Estimates for ideal, clean interfaces

{"compound": "R-3m Bi₃Se₄(0001) deposited on Fm-3m SrSe(100)", "method": "ML-estimated r2SCAN+rVV10", "remark": "this method failed a lab check: work of separation", "work of separation [J/m²]": 0.27}
{"compound": "P4/mbm KAlF₄(001) deposited on C2/c LiTa₃O₈(110)", "method": "ML-estimated r2SCAN+rVV10", "work of separation [J/m²]": 0.21}
{"compound": "I-4 ZnAl₂Se₄(100) deposited on Pnnm RuAs₂(010)", "method": "ML-estimated r2SCAN+rVV10", "work of separation [J/m²]": 0.62}
{"compound": "P-3m1 Ta₂C(01-11) deposited on P-62m Pt₂Ge(11-21)", "method": "ML-estimated r2SCAN+rVV10", "work of separation [J/m²]": 3.8}
{"compound": "Pnma NdScO₃(100) deposited on F-43m SiGe(110)", "method": "ML-estimated r2SCAN+rVV10", "work of separation [J/m²]": 1.93}
{"compound": "Fm-3m PbSe(100) deposited on Pnma ThSe₂(100)", "method": "ML-estimated r2SCAN+rVV10", "work of separation [J/m²]": 0.26}
{"compound": "CuZn(110) on SrF2(111) (fluorite structure)", "method": "ML-estimated r2SCAN+rVV10", "remark": "this method failed a lab check: a work of adhesion's change between two substrates", "work of separation [J/m²]": 0.39}
{"compound": "C2/m Sr₂Ru₃O₁₀(10-1) deposited on I-42d CuGaS₂(101)", "method": "ML-estimated r2SCAN+rVV10", "remark": "this method failed a lab check: work of separation", "work of separation [J/m²]": 0.89}
{"compound": "Pnma Ni₂Ge(001) deposited on P6₃/mmc VP(10-10)", "method": "ML-estimated r2SCAN+rVV10", "work of separation [J/m²]": 3.18}
{"compound": "R-3 Mo₃Te₄(10-11) deposited on Fm-3m ZrC(100)", "method": "ML-estimated r2SCAN+rVV10", "work of separation [J/m²]": 0.78}
{"compound": "I4₁md NbP(101) deposited on P-6m2 TaN(10-10)", "method": "ML-estimated r2SCAN+rVV10", "work of separation [J/m²]": 1.64}
{"compound": "R-3m CuGaO2(11-20) on P63/m Ba4Ta2O9(10-12)", "method": "ML-estimated r2SCAN+rVV10", "work of separation [J/m²]": 1.13}